tetragonal InSc3BaN2(001) slab [No. 129]
functional: ML-r²SCAN
surface energy: 0.16 J/m2

monoclinic NaCs2AsO4(100) slab [No. 11]
functional: ML-r²SCAN
ionization energy: 4.34 eV

Al2CrGa5 [P4/mmm]
functional: ML-GGA-PBEsol
bulk modulus: 93 GPa

Cu5Ag [P-62m]
functional: ML-r²SCAN
plasma frequency: 8.37 eV

rhombohedral Th4Ti6V3Ge6Rh10 [No. 166]
functional: ML-r²SCAN
plasma energy in r2SCAN: 1.70 eV

face-centered cubic Pt (111)/hexagonal ZnO (10-10) interface
functional: ML-r2SCAN+rVV10
remark: this method failed a lab check
work of separation: 1.83 J/m²

cubic NbZr3O(310) slab [No. 221]
functional: ML-r2SCAN+rVV10
surface energy: 2.22 J/m2

orthorhombic BeSi2Sb2 [No. 36]
functional: ML-r²SCAN
estimated band gap: 0.16 eV